Machine-learning estimates, not calculations

Crystal & Symmetry & System & Functional & Remark & Result \\
\hline
monoclinic HfO2 & - & La at a site normally held by Hf adjacent to a single Na interstitial & estimated HSE06 & shallow levels aren't counted & 0/-2 charge-state transition energy above the VBM 5.63 eV \\
zinc-blende InP & - & Na atom occupying an In site beside Cl on the P site & ML-HSE06 & - & defect-pair binding energy for Cl_P(+2) + Na_In(-2) → Cl_P–Na_In(0) 1.95 eV \\
wurtzite AlN & - & C_N substitution paired with Ga at a N site & estimated HSE06 & - & neutral-state association energy 2.11 eV \\
β-Ga2O3 & - & S_O-O_i pair & ML-HSE06 & shallow levels aren't counted & position of the +5/+4 level above the VBM 0.45 eV \\
ZnO & P63mc & S(i), q = -2, wurtzite & ML-r2SCAN & - & migration barrier 0.95 eV \\
bulk 2H-MoS2 & - & substitutional Zn on the Mo site directly beside La substituting for Mo & ML-predicted HSE06 & shallow levels aren't counted & transition level above valence band (0/-1) 0.41 eV \\
quartz (SiO2) & P3221 & nearest-neighbor pair of a carbon interstitial and iron substituting for silicon & surrogate HSE06 & shallow levels aren't counted & -2/-3 level, VBM-referenced 6.66 eV \\
rhombohedral LaAlO3 & R-3c & Be at an Al site paired with O in place of one Al atom & ML-estimated HSE06 & shallow levels aren't counted & ε(0/-1) − E_V 2.98 eV \\
theta-Al2O3 & C2/m & Mg on Al's site next to Ti on Al's site & surrogate HSE06 & - & pair binding energy (Mg_Al(-1) + Ti_Al(-1) → Mg_Al–Ti_Al(-2)) -0.43 eV \\
4H-SiC & - & interstitial Na atom paired with the Mg_Si substitutional defect at nearest-neighbour distance & ML-HSE06 & - & E_B (neutral) 3.38 eV \\
BN & - & Co(i)(0), hexagonal & ML-HSE06 & - & migration barrier 0.15 eV \\
wurtzite GaN & - & Te on N's site next to Ti on Ga's site & ML-predicted HSE06 & - & binding energy (positive if they attract) (Te_N(+1) + Ti_Ga(+1) → Te_N–Ti_Ga(+2)) -0.25 eV \\
hexagonal La2O3 & P-3m1 & Cl on O's site next to Zr on La's site & ML-predicted HSE06 & shallow levels aren't counted & transition level above valence band (-1/-2) 5.12 eV \\
BAs & - & Mn in interstitial configuration carrying total charge 0, zinc-blende & ML-predicted r2SCAN & - & migration barrier 1.8 eV \\
monoclinic ZrO2 & - & Ge-on-Zr substitution and the Be-on-Zr substitution side by side & ML-predicted HSE06 & - & binding energy when E_F lies at the conduction band's bottom -0.17 eV \\
Hf0.5Zr0.5O2 in hafnia's polar orthorhombic form, with Hf and Zr in alternate (001) planes & - & Re on Zr's site next to Re on Zr's site & ML-HSE06 & shallow levels aren't counted & 0/-1 level, VBM-referenced 4.45 eV \\
cubic In2O3 & - & Zn on In's site next to a vacancy of In & estimated HSE06 & shallow levels aren't counted & +1/0 ionization level above the VBM 1.03 eV \\
anatase (titanium(IV) oxide) & - & complex of vanadium in an interstitial position and Ti-site Ba & surrogate HSE06 & shallow levels aren't counted & transition level below conduction band (0/-1) 0.37 eV \\
silicon & - & S_Si-Fe_i complex & estimated HSE06 & - & binding energy for all-neutral constituents 0.96 eV \\
β-Si3N4 & - & C_N-Y_Si complex & estimated HSE06 & - & binding energy for all-neutral constituents 1.24 eV \\
zinc-blende ZnS & - & complex of a C atom occupying a S site and Y in place of one Zn atom & ML-HSE06 & - & binding energy (positive if they attract) (between neutral defects) 3.22 eV \\
HfSiO4 & - & +6 state of mobile interstitial Te, zircon-type & estimated r2SCAN & - & rate-limiting migration barrier 2.33 eV \\
LiTaO3 & R3c & migration of interstitial sulfur, rhombohedral, charge -2 & surrogate r2SCAN & - & migration energy 1.26 eV \\
sinoite (Si2N2O) & - & nearest-neighbour pair of C at a site normally held by O and substitutional S on the O site & ML-predicted HSE06 & - & fixed-charge binding energy (q = +2) 0.97 eV \\